crystal; symmetry; case; method; remark; result
BaLa2Se4 (barium lanthanum selenide); Fd-3m; -; ML-r2SCAN+rVV10, quasi-harmonic to first order; -; mean linear thermal expansion at 300 K by r2SCAN 6.5 10⁻⁶/K
AlTi3Ge2Te3; Pmmn; -; ML-DFT (r2SCAN); -; estimated band gap 0.00 eV
GaAs0.8125P0.1875/In0.25Al0.75P on GaAs(110); -; -; ML-HSE06+SOC; this method failed a lab check; electron barrier from the first layer into the second -0.05 eV
LaTaC2 (lanthanum tantalum carbide); R-3m; (10-14)-oriented surface; ML-DFT (r2SCAN); -; work function 3.07 eV
Sc-Ru-In compound Sc3Ru4In; Pmmm; -; ML-DFT (r2SCAN); -; shear modulus 65 GPa
amorphous Al53Si47 oxynitride with 24% N; -; -; an ML model of a learned potential; -; density 2.75 g/cm³
HNZr; P21/m; -; ML-hybrid DFT (HSE06); -; electronic permittivity 8.4
CPdAs; P63/mmc; (20-23) surface; ML-r2SCAN+rVV10; -; surface energy 0.66 J/m²
Ho5GaS4 (holmium gallium sulfide); I222; -; ML-DFT (r2SCAN); -; formation energy -1.96 eV per atom
Ti2AuIn; I4/mmm; (112) surface; an ML model of the study of adsorption in HSE06 (starting from r2SCAN's structures); -; adsorption energy of O by HSE06 -2.31 eV
ordered CsKSn1.5Ge1.5Cl8; P-1; -; ML-r2SCAN+rVV10; -; estimated band gap 2.55 eV
C4H6N10; C2; -; ML-r2SCAN+rVV10; -; hole mass 6.2 m_e
Si1−xGex (x = 0.8125)/Si1−xGex (x = 0.71875) heterostructure, strained to Si (001); -; -; ML-HSE06+SOC; this method failed a lab check; hole barrier from the first layer into the second 0.10 eV
AgZnInSe3 (silver zinc indium selenide); Cm; point defect Li_In; ML-hybrid DFT (HSE06); further charges may be stable; transition level above valence band (0/-1) 0.07 eV
Th2IrAl3; R-3m; (11-23) surface; ML-DFT (r2SCAN); -; work function 3.49 eV
Ca-Mg-Zn-Al compound CaMgZn2Al; I-4m2; (310)-oriented surface; ML-RPBE; -; adsorption energy of N by RPBE -0.75 eV